Formula & Symmetry & System & Theory & VBM depth below vacuum [eV] \\
\hline
CaPbAl4O8 & P21 & (100) surface & ML-r2SCAN meta-GGA & 5.47 \\
Cu2Ti3O8 & C2/m & (100) facet & ML-r2SCAN+U & 6.97 \\
NaNO3 & R-3c & (10-14) surface & ML-r2SCAN+rVV10 & 6.71 \\
Sr3Ca3B4N8 & P2_12_12_1 & (001) facet & ML-r2SCAN meta-GGA & 3.33 \\
ZnBe4Te5 & I-4 & (210) facet & ML-r2SCAN meta-GGA & 5.58 \\
Ca2Bi2S5 & P-3m1 & (0001) surface & ML-r2SCAN+rVV10 & 6.77 \\
LiSbBr4 & P2/c & (11-1) facet & ML-r2SCAN+rVV10 & 6.73 \\
RaY2F8 & C2/m & (11-1) facet & ML-r2SCAN meta-GGA & 8.69 \\
BaS & Pm-3m & (211) surface & ML-r2SCAN meta-GGA & 4.08 \\
ZnSb2O6 (zinc antimonate) & C2/m & (110) facet & ML-r2SCAN+U & 7.94 \\
CsBa2BiO5 & Immm & (011) facet & ML-r2SCAN+rVV10 & 3.51 \\
PdTa2O6 & P42/mnm & (100) surface & ML-r2SCAN+U & 7.10 \\
BaBeNI & Pbca & (101) surface & ML-r2SCAN+rVV10 & 4.12 \\
Ca3Y4F18 & I-43m & (321) facet & ML-r2SCAN+U & 8.73 \\
NpZn3As3 & R-3 & (4-3-11) facet & ML-r2SCAN+rVV10 & 4.21 \\
MgZnSiTe4 & I-4 & (110) facet & ML-r2SCAN meta-GGA & 5.55 \\
YF3 (yttrium fluoride) & C2/m & (201) facet & ML-r2SCAN meta-GGA & 9.27 \\
InAl2As3 & P3m1 & (0001) facet & ML-r2SCAN+rVV10 & 5.14 \\
Al2SbAs & Pmn2_1 & (110) facet & ML-r2SCAN+rVV10 & 5.28 \\
K5(ON2)2(N3) & I4/mmm & (001) facet & ML-r2SCAN meta-GGA & 2.69 \\
TlInO3 & P6_3/mmc & (11-22) facet & ML-r2SCAN meta-GGA & 6.44 \\
K2Cu2V2OS7 & P2_1 & (001) facet & ML-r2SCAN+U+rVV10 & 5.10 \\
GaTa3O9 & Pmc2_1 & (010) facet & ML-r2SCAN meta-GGA & 7.77 \\
Ca3ZnTe4 & Cmmm & (201) facet & ML-r2SCAN meta-GGA & 4.84 \\